Estimates, from a fitted model

# ML-estimated elastic constant C11 [GPa]; ML-estimated Debye temperature Θ_D [K]; ML-estimated formation enthalpy per atom [eV/atom]
GdPrSi: 101 243 -0.72
BaCd2S3: 76 233 -1.34
Bi12LaRu4: 123 173 -0.14
SrC1.3N0.7 (I4/mmm): 88 283 -0.54
Ca0.6Eu0.4: 23.7 160 -0.11
Mo2O8Sn: 105 325 -1.90
LaNb4Sb12: 172 290 -0.43
CCo: 383 633 0.11
Cl4DyTl: 40.0 151 -2.08
BFS: 20.3 222 -1.57
AuCoW: 346 308 0.08
CuLa: 65 170 -0.15
Hf0.9Y0.1O1.909: 384 456 -3.87
NdSi4Bi12 (Im-3): 75 138 -0.12
MgBrF: 99 312 -2.82
S7Y3Zr4: 182 361 -1.96